Estimates from a network trained on simulations (not first-principles results)

With ML-r²SCAN+rVV10, we obtain for Ba₂MnZnN (P4/mmm, tetragonal) a density of electronic states at ε_F of 0.493 per eV per atom.
Calculations on Ba₂MgZn₆AgIr₃Pd₂ (Amm2, orthorhombic) with ML-DFT-r2SCAN yield a density of electronic states at ε_F of 0.334 per eV per atom.
Calculations on LaScMn₄Ge₂ (R3̄m, rhombohedral) with ML-DFT-r2SCAN yield a density of electronic states at ε_F of 0.682 per eV per atom.
Calculations on NbNi₆Te₂ (I4mm, tetragonal) with ML-DFT-r2SCAN yield a density of electronic states at ε_F of 0.567 per eV per atom.
Calculations on Mg₈Ni₂Tl₃ (C2/m, monoclinic) with ML-DFT-r2SCAN yield a density of electronic states at ε_F of 0.343 per eV per atom.
With ML-DFT-r2SCAN, we obtain for Y₄In₅Cu₂ (P2/m, monoclinic) a density of electronic states at ε_F of 0.621 per eV per atom.
Calculations on SmCuIn₂ (I4/mmm, tetragonal) with ML-DFT-r2SCAN yield a density of electronic states at ε_F of 0.302 per eV per atom.
Calculations on Ca₃Ti₆Ga₂Co (C2/m, monoclinic) with ML-DFT-r2SCAN yield a density of electronic states at ε_F of 0.623 per eV per atom.
Calculations on Sc2ThGaC (P4/mmm) with ML-DFT-r2SCAN yield a density of electronic states at ε_F of 0.339 per eV per atom.
With ML-DFT-r2SCAN, we obtain for Y5Zr2Sb5Pd2Rh (P63mc) a density of electronic states at ε_F of 0.410 per eV per atom.
With ML-DFT-r2SCAN, we obtain for Gd3Ta6CuSi3Rh9 (P21/m) a density of electronic states at ε_F of 0.506 per eV per atom.
With ML-DFT-r2SCAN, we obtain for Ga6CuAl2 (P-3m1) a density of electronic states at ε_F of 0.332 per eV per atom.
Calculations on Nb3CoCu2 (P4/mmm) with ML-DFT-r2SCAN yield a density of electronic states at ε_F of 0.72 per eV per atom.
Calculations on K₄IrIn₃ (P4/mmm, tetragonal) with ML-DFT-r2SCAN yield a density of electronic states at ε_F of 0.558 per eV per atom.
Calculations on La4SrAc2Te (P4mm) with ML-r²SCAN+rVV10 yield a density of electronic states at ε_F of 0.96 per eV per atom.
With ML-DFT-r2SCAN, we obtain for HfNb₃Zn₂₇Cu₇Si (R3̄m, rhombohedral) a density of electronic states at ε_F of 0.282 per eV per atom.
With ML-DFT-r2SCAN, we obtain for Rh₅Sn₂ (Ibam, orthorhombic) a density of electronic states at ε_F of 0.79 per eV per atom.
Calculations on Y₃RhPtBa₂Sn₂ (Amm2, orthorhombic) with ML-DFT-r2SCAN yield a density of electronic states at ε_F of 0.612 per eV per atom.
With ML-DFT-r2SCAN, we obtain for CoCu3Al4 (Im-3m) a density of electronic states at ε_F of 0.190 per eV per atom.
Calculations on Si2Ag3SnGe3 (P4mm) with ML-DFT-r2SCAN yield a density of electronic states at ε_F of 0.265 per eV per atom.
Calculations on Y₅Ti₂Al₃Co₃Ge₅ (P1, triclinic) with ML-DFT-r2SCAN yield a density of electronic states at ε_F of 0.410 per eV per atom.
With ML-DFT-r2SCAN, we obtain for ErLaIr₁₇ (Pmma, orthorhombic) a density of electronic states at ε_F of 0.92 per eV per atom.
Calculations on Ca₉Sb₁₂Pt₆Au (C222, orthorhombic) with ML-r²SCAN+rVV10 yield a density of electronic states at ε_F of 0.286 per eV per atom.
Calculations on Al3Zn2Pd4Pt2Au (P-6m2) with ML-DFT-r2SCAN yield a density of electronic states at ε_F of 0.289 per eV per atom.